This document contains no calculations or measurements, only machine-learned estimates of what each named method would give. Some random noise has been added.

Checked the surrogate r2SCAN best-site segregation energy for one Cr atom in an interstitial position in the interfacial region of CaGe/Si (100) (remark: an idealized interface) and got -0.6 eV.
Applied to a film of Ni (001) on In₂O₃ (110) (bixbyite structure) with B at 0.58 monolayer coverage at the interface (remark: this method failed a lab check: a work of adhesion's change between two substrates), surrogate r2SCAN+rVV10 gives the work of separation as about 2.5 J m⁻².
Note that the surrogate r2SCAN segregation energy for Sb on the Si sublattice at the interface between Sc₃Si₅ and Si (100) (remark: an idealized interface) is -1.0 eV.
At the surrogate r2SCAN level, the segregation energy (energy change on moving the dopant from inside the semiconductor to its most stable interface site) for an interface between PdAs₂ and Si (100) containing a single Be atom replacing Si (remark: an idealized interface) is -2.0 eV.
System: Sn (100) on TaN (110) (rock salt structure) with 8.6e14 atoms/cm² of Cl where the two meet (remark: not checked against measurements); functional: surrogate r2SCAN; relaxed interfacial work of separation: 0.4 J m⁻².
The Eb for neutral defects (isolated defects minus complex) for a pair made of Ge-site Sn and the Na interstitial in zinc blende Si0.5Ge0.5 (F-43m, an ordered alloy), according to surrogate HSE06, is 0.0 eV.
Density functional theory with surrogate HSE06 puts the neutral-interstitial binding energy for a vacancy decorated with one Al on adjacent substitutional sites in Si after capturing the Hf_i defect at 2.6 eV.
The surrogate HSE06 result for the E_bind (positive = bound) for neutral defects of a pair made of Te incorporated on the N sublattice and an interstitial Hf atom in wurtzite aluminum nitride (P63mc, no. 186) is -0.7 eV.
For Bi on Si's site next to P on Ge's site in zinc-blende SiGe (F-43m, an ordered alloy), the surrogate HSE06 pairing energy (> 0 is attractive) for neutral pair from neutral constituents is 0.1 eV.
